| Compound | Symmetry | Theory | Hole mass [m_e] |
|---|---|---|---|
| monoclinic K4LiBe2RuF12 | P2/m, monoclinic | ML-DFT-r2SCAN | 35 |
| rhombohedral Ra2PbThO6 | R-3, rhombohedral | ML-DFT-r2SCAN | 1.58 |